Machine-learning estimates, not calculations

Compound & Symmetry & System & Theory & Remark & Result \\
\hline
wurtzite ZnO & P6$_{3}$mc & interstitial vanadium diffusion, +1 charge state & surrogate DFT-HSE06 & - & migration barrier 1.17 eV \\
zinc-blende ZnSe & F$\bar{4}$3m & Pd$_\text{i}$ diffusion, +2 charge state & ML-DFT-HSE06 & - & migration barrier 0.71 eV \\
c-BN & - & B-site Sn next to B-site Ca & ML-predicted DFT-HSE06 & - & binding energy (positive if they attract) (between neutral defects) 4.96 eV \\
CuAu-I ordered In$_{0.5}$Ga$_{0.5}$As & - & In-site Ti next to In-site Mn, ordered arrangement of the alloy atoms & surrogate DFT-HSE06 & - & binding energy (positive if they attract) (Fermi level at mid-gap) 0.29 eV \\
β-Si$_{3}$N$_{4}$ & P6$_{3}$/m & Si-site Li next to Si-site C & ML-predicted DFT-HSE06 & - & binding energy (positive if they attract) (Fermi level at mid-gap) 0.77 eV \\
θ-Al$_{2}$O$_{3}$ & C2/m & migration of the Fe$_\text{Al}$–V$_\text{Al}$ pair, -4 charge state & ML-DFT-r2SCAN & - & migration barrier 2.38 eV \\
HfO$_{2}$ & Pca2$_{1}$ & Hf-site W next to Hf-site K & estimated DFT-HSE06 & shallow levels aren't counted & transition level above valence band (-2/-3) 4.14 eV \\
4H-SiC & - & Mn interstitial next to C-site O & ML-estimated DFT-HSE06 & shallow levels aren't counted & transition level above valence band (+2/+1) 1.11 eV \\
β-Ga2O3 & C2/m & Cd on Ga's site next to Fe on Ga's site & ML-predicted DFT-HSE06 & shallow levels aren't counted & transition level above valence band (+1/0) 0.64 eV \\
fluorite-type CaF$_{2}$ & Fm$\bar{3}$m & migration of the Ta$_\text{Ca}$–V$_\text{Ca}$ pair, -2 charge state & ML-DFT-HSE06 & - & migration barrier 2.24 eV \\
wurtzite GaN & P6$_{3}$mc & Li interstitial next to Ga-site Cu & ML-predicted DFT-HSE06 & - & binding energy (positive if they attract) (Cu_Ga(-2) + Li_i(+1) → Cu_Ga–Li_i(-1)) 1.56 eV \\
anatase TiO$_{2}$ & - & K interstitial next to Ti-site Ca & surrogate DFT-HSE06 & - & binding energy (positive if they attract) (Ca_Ti(0) + K_i(+1) → Ca_Ti–K_i(+1)) 0.22 eV \\